Surrogate-model predictions for known or invented materials (not simulated directly)

ordered CaPt2Ge1.5Si0.5 (P-4m2, no. 115) by ML-DFT (r2SCAN) -> plasma frequency 4.86 eV
PbNd5S5 (C2/m, no. 12) by ML-DFT (r2SCAN) -> plasma frequency 2.71 eV
Ta5Au4Ir (P4/mmm) by ML-DFT (r2SCAN) -> plasma frequency 5.59 eV
AcSi2 (I4_1/amd, no. 141) by ML-r²SCAN+rVV10 -> plasma frequency 4.77 eV